# A fitted model's guesses for real and hypothetical materials (not simulated directly)

crystal	symmetry	theory	remark	result
Ti3IrBa2	Pmmm	ML-r²SCAN	-	bulk modulus B0 29 GPa
monolayer Sb2Te3 on Ru(10-10)	-	ML-r2SCAN+rVV10 with HSE06 band edges	this method failed a lab check	electron barrier height -0.1 eV